Approximate values from a learned model for known or invented materials (not calculations):

## GaP0.9375As0.0625/Ge0.15625Si0.84375 interface on Hg0.1875Cd0.8125S(110)
ML-HSE06 with spin–orbit coupling results
remark: this method failed a lab check
hole barrier from the first layer into the second: -0.27 eV

## In0.4375Ga0.5625As0.5625P0.4375/Ga0.375Al0.625As interface on GaAs(001)
ML-HSE06 with spin–orbit coupling results
remark: this method failed a lab check
hole barrier from the first layer into the second: 0.25 eV

## Cd0.4375Zn0.5625Se/Al0.5Ga0.5As0.875P0.125 interface on Si(001)
ML-HSE06 with spin–orbit coupling results
remark: this method failed a lab check
hole barrier from the first layer into the second: -0.49 eV

## AlSb0.75As0.25/Cd0.5625Zn0.4375Se interface on InP(001)
ML-HSE06 with spin–orbit coupling results
remark: this method failed a lab check
hole barrier from the first layer into the second: 1.23 eV

## Mg0.1875Zn0.8125Se/Ga0.0625Al0.9375As interface on ZnSe(110)
ML-HSE06 with spin–orbit coupling results
remark: this method failed a lab check
hole barrier from the first layer into the second: -0.71 eV

## In0.3125Al0.1875Ga0.5Sb/In0.8125Al0.0625Ga0.125As interface on InP(001)
ML-HSE06 with spin–orbit coupling results
remark: this method failed a lab check
hole barrier from the first layer into the second: 0.86 eV

## Ga0.3125Al0.6875As/Al0.6875Ga0.3125As0.625Sb0.375 interface on Al0.6875Ga0.3125As0.625Sb0.375(001)
ML-HSE06 with spin–orbit coupling results
remark: this method failed a lab check
hole barrier from the first layer into the second: -0.31 eV

## Al0.125Ga0.875As/In0.1875Al0.6875Ga0.125As on AlP0.875Sb0.125(110)
ML-HSE06 with spin–orbit coupling results
remark: this method failed a lab check
hole barrier from the first layer into the second: 0.23 eV

## Ga0.0625Al0.9375P/Ge interface on GaP(110)
ML-HSE06 with spin–orbit coupling results
remark: this method failed a lab check
hole barrier from the first layer into the second: -1.93 eV

## GaAs/Ge0.75Si0.25 interface on GaAs(001)
ML-HSE06 with spin–orbit coupling results
remark: this method failed a lab check
hole barrier from the first layer into the second: -0.37 eV

## Ga0.875In0.125P/In0.1875Al0.6875Ga0.125P interface on GaAs(001)
ML-HSE06 with spin–orbit coupling results
remark: this method failed a lab check
hole barrier from the first layer into the second: 0.43 eV

## GaAs/Ga0.3125Al0.6875P interface on AlP(001)
ML-HSE06 with spin–orbit coupling results
remark: this method failed a lab check
hole barrier from the first layer into the second: 1.12 eV

## In0.875Ga0.125As/In0.5625Al0.4375P0.625Sb0.375 on InP(001)
ML-HSE06 with spin–orbit coupling results
remark: this method failed a lab check
hole barrier from the first layer into the second: 0.01 eV

## AlP0.75As0.25/In0.375Ga0.625As0.5625P0.4375 interface on GaAs0.375P0.625(110)
ML-HSE06 with spin–orbit coupling results
remark: this method failed a lab check
hole barrier from the first layer into the second: -1.00 eV

## Cd0.9375Zn0.0625Te/Cd0.875Hg0.125Te interface on CdTe(001)
ML-HSE06 with spin–orbit coupling results
remark: this method failed a lab check
hole barrier from the first layer into the second: -0.07 eV

## In0.1875Al0.125Ga0.6875As/InP interface on GaSb(001)
ML-HSE06 with spin–orbit coupling results
remark: this method failed a lab check
hole barrier from the first layer into the second: 0.45 eV

## Ga0.6875In0.3125N/Ga0.9375Al0.0625N interface on GaN(0001)
ML-HSE06 with spin–orbit coupling results
remark: this method failed a lab check
hole barrier from the first layer into the second: 0.43 eV

## In0.75Al0.25As0.75Sb0.25/InP on InP(001)
ML-HSE06 with spin–orbit coupling results
remark: this method failed a lab check
hole barrier from the first layer into the second: 0.76 eV

## GaSb/In0.125Ga0.875P0.875Sb0.125 interface on GaSb(001)
ML-HSE06 with spin–orbit coupling results
remark: this method failed a lab check
hole barrier from the first layer into the second: 0.28 eV

## Hg0.125Mg0.875Se0.625Te0.375/Ga0.6875Al0.3125Sb interface on CdSe(001)
ML-HSE06 with spin–orbit coupling results
remark: this method failed a lab check
hole barrier from the first layer into the second: -1.47 eV

## GaP0.1875Sb0.8125/In0.5625Al0.4375As0.75P0.25 on Ge(110)
ML-HSE06 with spin–orbit coupling results
remark: this method failed a lab check
hole barrier from the first layer into the second: 1.07 eV

## In0.625Ga0.375As/AlAs0.625Sb0.375 on InP(001)
ML-HSE06 with spin–orbit coupling results
remark: this method failed a lab check
hole barrier from the first layer into the second: 0.11 eV

## InAs0.375P0.625/In0.125Ga0.875As0.25Sb0.75 on In0.125Al0.875Sb(001)
ML-HSE06 with spin–orbit coupling results
remark: this method failed a lab check
hole barrier from the first layer into the second: -0.59 eV

## GaSb0.875As0.125/InP interface on GaAs(001)
ML-HSE06 with spin–orbit coupling results
remark: this method failed a lab check
hole barrier from the first layer into the second: 1.30 eV